# Values estimated by a neural network (not calculations)

## monoclinic Tl3SiS3 [C2/m], point defect V_S⁰, at the S-rich extreme
ML-DFT (r2SCAN) results
formation enthalpy: 2.32 eV

## trigonal PbSiTeO6 [P312], point defect V_O⁰, at the O-rich extreme
ML-DFT (r2SCAN) results
formation enthalpy: 2.79 eV

## monoclinic AuPdBa(11-2) [C2/m]
ML-RPBE results
RPBE adsorption energy of CO: -0.93 eV

## orthorhombic ordered NaAl0.6Ga0.4Se2 [Pna21], temperature: 300
ML-DFT (r2SCAN) results
lattice contribution to the thermal conductivity at room temperature (directional average, single isotope per element, r2SCAN + BTE): 0.55 W/(m K)